Rough figures, taken from calculations and perturbed at random

* polar orthorhombic HfO2, N at an O site paired with a missing O atom: approximate HSE06 (remark: a level of N_O–v_O may be missing) binding energy associated with N_O(-1) + v_O(0) → N_O–v_O(-1) 0.28 eV
* α-quartz SiO2, complex of N occupying one O site and the C_Si substitutional defect at nearest-neighbour separation: approximate HSE06 pair binding energy at total charge -1 0.73 eV